These calculated values have been blurred a little, so none is exact

Calculations on Ca_i in charge state +2 in 3C-SiC with approximate r2SCAN yield a diffusion barrier (in all three dimensions) of 1.57 eV.